Machine-learning estimates for materials that may not exist (not first-principles results)

Calculations on Ba3ScB3O9 (R-3) with ML-hybrid DFT (HSE06) yield a predicted min. direct gap of 6.38 eV.

With ML-hybrid DFT (HSE06), we obtain for NbTaLi2S4 (P-6m2) a predicted min. direct gap of 1.81 eV.

With ML-hybrid DFT (HSE06), we obtain for PaCa2K3Te6 (C2/m) a predicted min. direct gap of 2.33 eV.

Calculations on C14H16CdCl4N2 (P21/c) with ML-r2SCAN+rVV10 yield a predicted min. direct gap of 3.26 eV.

Calculations on Cs5PS4Cl2 (Amm2) with ML-r2SCAN+rVV10 yield a predicted min. direct gap of 3.08 eV.

With ML-hybrid DFT (HSE06), we obtain for Sn4Cu4Ti8SrBa7F56 (R3m) a predicted min. direct gap of 2.06 eV.

With ML-r2SCAN+rVV10, we obtain for Os4Hg4Np3ThBr24 (Pnma) a predicted min. direct gap of 1.06 eV.

With ML-hybrid DFT (HSE06), we obtain for PdFr2F4 (C2/m) a predicted min. direct gap of 4.44 eV.

With ML-hybrid DFT (HSE06), we obtain for CsNb3S8 (Pnma) a predicted min. direct gap of 1.50 eV.

Calculations on C10H8N2O4 (P2_1) with ML-r2SCAN+rVV10 yield a predicted min. direct gap of 2.60 eV.

With ML-r2SCAN+rVV10, we obtain for Li2V2SiBi4O14 (Cc) a predicted min. direct gap of 3.12 eV.

Calculations on SnBaO2 (Pmmn) with ML-r2SCAN+U yield a predicted min. direct gap of 1.23 eV.

Calculations on Sr4MnF10 (I4/m) with ML-r2SCAN+U yield a predicted min. direct gap of 5.62 eV.

Calculations on GdTlGeCl6 (P312) with ML-r2SCAN+U+rVV10 yield a predicted min. direct gap of 3.45 eV.

Calculations on Ag2CoTa6RaN9F9 (C2/c) with ML-hybrid DFT (HSE06) yield a predicted min. direct gap of 2.62 eV.

Calculations on C11H21N2S5P (P2_1) with ML-r2SCAN+rVV10 yield a predicted min. direct gap of 3.43 eV.

Calculations on Be2Ba2As3 (C2/m) with ML-r2SCAN+rVV10 yield a predicted min. direct gap of 0.45 eV.

With ML-r2SCAN+U, we obtain for GeMgSe2O6 (C2/m) a predicted min. direct gap of 3.56 eV.

With ML-DFT (r2SCAN), we obtain for AlBiF6 (Fm-3m) a predicted min. direct gap of 6.21 eV.

Calculations on FeRhY2O6 (P2_1/c) with ML-r2SCAN+U yield a predicted min. direct gap of 1.50 eV.

Calculations on SrAc3NaO6 (C2/c) with ML-hybrid DFT (HSE06) yield a predicted min. direct gap of 4.60 eV.

With ML-DFT (r2SCAN), we obtain for Fr2Ca(CO3)2 (R-3m) a predicted min. direct gap of 4.68 eV.

With ML-r2SCAN+U, we obtain for Cu7Mn2Sb7F42 (C2/c) a predicted min. direct gap of 0.56 eV.

With ML-hybrid DFT (HSE06), we obtain for C9H4ClErGa2Se8 (P-1) (remark: 4f levels left out) a predicted min. direct gap of 3.03 eV.